Surrogate-model predictions

Compound  Space group  System  Functional  Migration barrier [eV]
GeO2  P42/mnm  Ge-site Sr with an adjacent Ge vacancy with charge -6, rutile  surrogate r2SCAN  2.64